MgGe(BO3)2 [R-3] by ML-r2SCAN -> r2SCAN gap without the coupling 5.52 eV
trigonal RbTlSnF₆ [#163] by ML-r2SCAN -> r2SCAN gap without the coupling 4.74 eV